Estimates, from a fitted model

# ML-estimated linear thermal expansion coefficient [ppm/K]
NaTe2O6, 12
Na2Si10Pd6Ru3, 11
Ca0.96Fe0.04S, 14
Ru3N, 8
Zn0.04Mg3.45Y0.01Sb2, 23
Ba0.23Sr0.77MoO4, 13
cubic NaH0.03F0.97 (Fm-3m), 34
strontium zinc tantalate (Sr3ZnTa2O9), 10
CdAlPSe, 5.4
Ti3Mg2Tb4Si3Ge4, 12
NaDyW2O8, 10
Cd0.85Be0.15ZnSi2As4, 6.3
Rb2BaW2O8, 20
Ni0.26Zn0.74O, 12
BaZr0.8Mn0.2O3, 8
cubic NdSb3 (Im-3), 14
Mg0.94Sr0.06Ag0.95Sb, 21
NiCoSrAs4O11, 12
Ga1.3839In0.5931Fe0.028Si0.995S5, 8
Cr2RbO6, 26
Al1.7793Dy0.1977Fe0.028Si0.995O5, 5.6
strontium samarium oxide (SrSm2O4), 11
SrF4, 23
Na2F, 44
Cr0.78Ga0.22CuO2, 6.6
Sn3P2, 16
Al6As, 15
monoclinic VMnHO3 (P21/c), 9
Ta0.11Ru1.89, 6.9
ordered Ti0.5Zr1.5SnC, 9
silicon monofluoride (SiF), 20
cubic Fe2.6Al0.1932Ga0.0168O4 (Fd-3m), 9